Within ML-r2SCAN+rVV10, CSc4 in P6/mmm is found to have a shear modulus of 43.2 GPa.
Sr2Y2Al4Fe30N3O3 in R-3m was studied in ML-DFT (r2SCAN), where its shear modulus equals 75 GPa.
Al₂Cr₇Co₃Si₇B₄ in Immm, orthorhombic was studied in ML-DFT (r2SCAN), where its shear modulus equals 161 GPa.
Y₃ZrNi₄ in P4/mmm, tetragonal was studied in ML-DFT (r2SCAN), where its shear modulus equals 39.5 GPa.
Bi₂ZnSe₄ in Fd-3m, cubic was studied in ML-r2SCAN+rVV10, where its shear modulus equals 18.0 GPa.
AuAs₂Te₂ in R-3m, rhombohedral was studied in ML-DFT (r2SCAN), where its shear modulus equals 17.3 GPa.
FeCuSn₂ in P2/m, monoclinic was studied in ML-DFT-PBEsol, where its shear modulus equals 53 GPa.
Hf₂ZrTiN₄ in P2/m, monoclinic was studied in ML-DFT (r2SCAN), where its shear modulus equals 172 GPa.
Within ML-DFT (r2SCAN), CuHf₁₅O₃₂ in P1, triclinic is found to have a shear modulus of 94 GPa.
Within ML-DFT (r2SCAN), SrNiC in P4₂/mmc, tetragonal is found to have a shear modulus of 44.8 GPa.
Within ML-DFT (r2SCAN), LaSc₄Al₃ZnGa₆ in R-3m, rhombohedral is found to have a shear modulus of 55 GPa.
Within ML-DFT (r2SCAN), ZrIrBi in Cmcm is found to have a shear modulus of 29.4 GPa.
Hf₅N₆ in C2/m, monoclinic was studied in ML-DFT (r2SCAN), where its shear modulus equals 160 GPa.
Within ML-DFT (r2SCAN), RbAgSn₃ in I4mm, tetragonal is found to have a shear modulus of 16.4 GPa.
Within ML-DFT (r2SCAN), Ce₃In₂Ag₄Ge₈Ir₃ in C2/m, monoclinic is found to have a shear modulus of 45.1 GPa.
Within ML-DFT (r2SCAN), Y₉GaCo₄S₂₀ in Cmmm, orthorhombic is found to have a shear modulus of 37.9 GPa.